Estimates, from a fitted model

Columns: ML-estimated formation enthalpy [eV/at.]; ML-estimated volume per atom [Å³]; ML-estimated melting point [kelvin]; ML-estimated Young's modulus [GPa]; ML-estimated highest phonon frequency [cm^-1]
Zn2PdO4 | -1.25 11.04 1528 145 629
HfNa2O3 | -2.91 12.51 1939 141 577
Cd2N | 0.27 16.47 946 84 372
NiAl3Yb | -0.56 17.35 1346 140 344
EuMg1.1Tl0.9 (Pnma, orthorhombic) | -0.40 29.2 1028 48.5 191
AlMn2Gd2 (Cmmm, orthorhombic) | -0.26 21.6 1218 86 287
SiY3 | -0.55 27.3 1798 91 239
Mo4O11.41F0.59 | -1.96 13.62 1050 86 1048
SiH3Br0.98Cl0.02 | -0.28 17.05 242 11.4 2290
GaSb2 | -0.14 28.0 763 74 212
HfAg2O3 (C2/m, monoclinic) | -1.92 14.27 1542 84 663
PF4 | -2.49 15.23 209 13.7 990
RuPd (Pm-3m, cubic) | 0.09 14.13 1862 280 215
RbSe2Cu3 | -0.54 21.0 1085 41.0 214
Ru2InO4I | -1.14 15.17 1443 104 689
MoNiCa2O6 | -2.51 11.38 1918 182 802